{"formula": "monoclinic CaZrAs2O8", "sg": "#12", "xc": "ML-HSE06 with spin-orbit coupling where it matters", "electron effective mass m* [m₀]": 0.95}
{"formula": "tetragonal CuSi2BAs4", "sg": "#82", "xc": "ML-r²SCAN", "electron effective mass m* [m₀]": 0.30}
{"formula": "cubic CeBa2GeO6", "sg": "#225", "xc": "ML-r²SCAN", "electron effective mass m* [m₀]": 33}
{"formula": "triclinic C4H6Br2N2OV", "sg": "#2", "xc": "ML-r2SCAN+rVV10", "electron effective mass m* [m₀]": 13.7}
{"formula": "phenanthrene (C14H10)", "xc": "ML-r2SCAN+rVV10", "electron effective mass m* [m₀]": 3.6}
{"formula": "triclinic VRbH2Cl8", "sg": "#2", "xc": "ML-r2SCAN+rVV10", "electron effective mass m* [m₀]": 5.1}
{"formula": "triclinic C11H14N4", "sg": "#2", "xc": "ML-r2SCAN+rVV10", "electron effective mass m* [m₀]": 5.2}
{"formula": "orthorhombic ordered Bi3BTe0.5Se1.5S10", "sg": "#63", "xc": "ML-r2SCAN+rVV10", "electron effective mass m* [m₀]": 0.55}
{"formula": "trigonal Ta3IrLa2O12", "sg": "#162", "xc": "ML-r2SCAN+U", "electron effective mass m* [m₀]": 3.6}
{"formula": "orthorhombic Cu2Cs3O4", "sg": "#63", "xc": "ML-r²SCAN", "electron effective mass m* [m₀]": 5.3}
{"formula": "Sr2BiGaS5", "sg": "Cmc21", "xc": "ML-r2SCAN+rVV10", "electron effective mass m* [m₀]": 0.42}
{"formula": "orthorhombic NaTaP4O13", "sg": "#19", "xc": "ML-r²SCAN", "electron effective mass m* [m₀]": 8.4}